Predictions of a model fitted to DFT for possibly hypothetical materials

With ML-r²SCAN, we obtain for LuGaO3 in P63cm an electronic part of the relative permittivity at the r²SCAN level of 3.9.

Calculations on BInSeO6 in I41/amd with ML-HSE06 yield an optical dielectric constant of 3.5.

With ML-HSE06, we obtain for Ag2Co3F8 in C2/m an optical dielectric constant of 2.4.

Calculations on CSe2 in I-42d with ML-HSE06, on the structure from r2SCAN+rVV10 yield a high-frequency dielectric constant (HSE06) of 7.7.

Calculations on Cu2BeSnSe2S2 in Fmm2 with ML-HSE06 yield an optical dielectric constant of 7.9.

Calculations on Sr7Be7S2O12 in P-1 with ML-HSE06 yield an optical dielectric constant of 3.2.

With ML-r2SCAN and r2SCAN+rVV10, we obtain for Ca3Mg4CdS8 in Cc an optical dielectric constant of 4.2.

With ML-HSE06, we obtain for TeSO6 in P-1 an optical dielectric constant of 3.5.